Approximate values from a learned model for materials that may not exist (not simulated directly)

## ordered AgTe0.5S0.5 (space group P2_1, No. 4), Au dopant on an Ag site (Au_Ag)
an ML model of the study of a defect (r2SCAN+rVV10, against HSE06's band edges, with one trapped carrier's self-interaction removed) results
remark: further charges may be stable
mid-gap defect formation energy in the most favourable chemical-potential limit: 0.39 eV